Calculated results with some random noise added

crystal & case & theory & remark & result \\
\hline
monoclinic HfO2 & W substituting for Hf and the La_Hf substitutional defect on neighbouring sites & approximate HSE06 & - & E_B (neutral) 3.34 eV \\
Hf0.5Zr0.5O2 in hafnia's polar orthorhombic form, with Hf and Zr in alternate (001) planes & one Mg atom in place of a host Hf atom and C on the O sublattice side by side & approximate HSE06 & the host may rearrange around C_O–Mg_Hf(+4); C_O–Mg_Hf(+4) may not be converged; the host may rearrange around C_O(+6); C_O(+6) may not be converged & complex binding energy, C_O(+6) + Mg_Hf(-2) → C_O–Mg_Hf(+4) 3.16 eV \\